# Approximate values from a learned model for possibly hypothetical materials (not calculations)

Within ML-r²SCAN+rVV10, amorphous W50Hf50 oxynitride with 15% N (remark: a learned potential made the glass) is found to have a Young's modulus of 91 GPa.